Predictions of a model fitted to DFT for known or invented materials.

When Na2Ga3As4PO18 (I4/m, #87) is calculated with ML-r2SCAN, the effective mass (holes) is 6.3 m₀.
When NiAl (110) deposited on V2C (110) is calculated with ML-r²SCAN+rVV10 (remark: this method failed a lab check), the reversible work per unit area to separate the interface into two free surfaces is 3.55 J/m².
We ran ML-r2SCAN on Mg3ZnS4 (Pbam, #55) (temperature: 300) and found that its average lattice thermal conductivity κL at room temperature without isotope scattering (Boltzmann transport equation, r2SCAN) is 9.7 W m⁻¹ K⁻¹.
We ran ML-r²SCAN and r²SCAN+rVV10 on Sm2Dy4Cd3Se4S8 (Fd-3m) and found that its ε_inf is 6.11.
When single-layer SnS2 supported on RhTe2 is calculated with ML-r²SCAN+rVV10 with HSE06 band edges (remark: this method failed a lab check), the Schottky barrier height for electrons is 0.29 eV.
We ran ML-r²SCAN+U on Mg5Fe5O11 (Cmc21) (remark: without LO-TO splitting) and found that its ω_max(Γ) is 637 cm^-1.
We ran ML-r2SCAN on Nb2AgSi2Bi2 (P-4m2, #115) and found that its shear modulus G is 30.3 GPa.
We ran ML-r2SCAN on Hf3Sc2Co3Ni4Pt4 (Immm, #71) and found that its ωp is 2.64 eV.
When KInSe2 (R-3m, #166) is calculated with ML-GW (G₀W₀@r²SCAN), the predicted band-gap energy is 2.51 eV.
We ran ML-r2SCAN on Ca6YAl(BO3)6 (R-3, #148) and found that its ε_inf is 3.03.
We ran ML-r2SCAN on the Al3Rh–a-SiO2 interface (remark: a learned potential made the glass; this method failed a lab check) and found that its effective work function of the metal on the dielectric is 3.98 eV.
When Li2AlZn4InHg2S10 (P1) is calculated with ML-HSE06, the predicted band-gap energy is 2.80 eV.
We ran ML-r2SCAN on the Pt3Ga–a-HfO2 interface, interfacial oxygen 4.5 nm⁻² (remark: a learned potential made the glass; this method failed a lab check) and found that its effective work function of the metal on the dielectric is 5.67 eV.
When FrNpH2F8 (P-1, #2) is calculated with ML-HSE06, the predicted band-gap energy is 3.45 eV.
When P_N in AlBN2 (F-43m, #216) is calculated with ML-DD-RSH-CAM (remark: further charges may be stable), the transition level ε(+1/0) measured from the VBM is 1.57 eV.
We ran ML-HSEsol on Mg8Cr8Sb15S (C2) and found that its formation energy from the elements is -0.25 eV per atom.